Surrogate-model predictions

Formula; Functional; Remark; Result
P-62m Pd2Si(10-10) on F-43m BeS(110); estimated r2SCAN+rVV10; this method failed a lab check: work of separation; separation work 0.76 J/m^2
Nb21S8 (100) (I4/m)/AlInN2 (010) (Pmc2_1) [wurtzite (10-10)] junction; estimated r2SCAN+rVV10; this method failed a lab check: work of separation; separation work 3.11 J/m^2
SiS2 (110) (Ibam)/ZnS (100) (F-43m) junction; estimated r2SCAN+rVV10; -; separation work 0.2 J/m^2
Pt (111) coating on rutile-type TiO2 (101); estimated r2SCAN+rVV10; this method failed a lab check: a work of adhesion's change between two substrates; ideal work of separation (W_sep) 1.09 J/m^2